Q: What does ML-r2SCAN with HSE06 band edges give for a Sb-on-Ge substitution in Mg2Ge2As3N (No. 5) (growth conditions most conducive to defect formation) (remark: further charges may be stable)?
A: The defect formation energy at mid-gap is 1.20 eV.